Rough figures, taken from calculations and perturbed at random

{"formula": "zinc-blende BAs", "case": "Hf–vacancy pair moving on the B sublattice, 2- charge state", "xc": "approximate r2SCAN", "remark": "In r2SCAN the search met a form with two or more host atoms on other elements' sites, 1.5 eV under the path's top; In r2SCAN, at the lowest form, the triplet lies only +0.37 eV from the closed shell before it relaxes, and it has a path only in the smaller cell", "energy barrier for three-dimensional migration [eV]": 3.62}
{"formula": "zinc-blende GaSb", "case": "migration of the F interstitial, 1- charge state", "xc": "approximate r2SCAN", "energy barrier for three-dimensional migration [eV]": 0.64}
{"formula": "orthorhombic YF3", "case": "migration of the B interstitial, 1- charge state, unpaired electrons: 2", "xc": "approximate r2SCAN", "remark": "In HSE06 the form with 0 unpaired electrons is 0.13 eV lower, and its own barrier is 1.29 eV", "migration energy barrier E_m parallel to the (1 0 0) plane [eV]": 1.59}
{"formula": "zinc-blende AlAs", "case": "migration of the K interstitial, 1+ charge state", "xc": "approximate r2SCAN", "energy barrier for three-dimensional migration [eV]": 1.65}
{"formula": "fcc Rh", "case": "Co–vacancy pair moving on the Rh sublattice", "xc": "approximate r2SCAN", "energy barrier for three-dimensional migration [eV]": 1.95}
{"formula": "ordered zinc-blende SiGe", "case": "migration of the Zr interstitial, neutral charge state, unpaired electrons: 2", "xc": "approximate HSE06", "energy barrier for three-dimensional migration [eV]": 2.07}
{"formula": "garnet Y3Al5O12", "case": "migration of the Pd interstitial, neutral charge state", "xc": "approximate r2SCAN", "energy barrier for three-dimensional migration [eV]": 0.25}
{"formula": "hexagonal BN", "case": "migration of the Sn interstitial, 2+ charge state", "xc": "approximate r2SCAN", "migration energy barrier E_m parallel to the (0 0 1) plane [eV]": 0.54}
{"formula": "WS2", "sg": "P63/mmc", "case": "Ag migration by the interstitial mechanism, bulk 2H, charge +1", "xc": "approximate r2SCAN", "migration energy barrier E_m parallel to the (0 0 1) plane [eV]": 0.28}
{"formula": "diamond-cubic C", "case": "migration of the Cr interstitial, neutral charge state", "xc": "approximate r2SCAN", "remark": "At the highest saddle the closed shell isn't the lowest electronic state", "energy barrier for three-dimensional migration [eV]": 3.44}
{"formula": "zinc-blende ZnTe", "case": "migration of the Co interstitial, 1+ charge state, unpaired electrons: 2", "xc": "approximate r2SCAN", "remark": "The search reached its limit of time before it had tried every likely hop, so a lower path is likelier than usual", "energy barrier for three-dimensional migration [eV]": 0.29}
{"formula": "TiO2", "sg": "I41/amd", "case": "B migration by the interstitial mechanism, anatase, charge +3", "xc": "approximate r2SCAN", "energy barrier for three-dimensional migration [eV]": 1.15}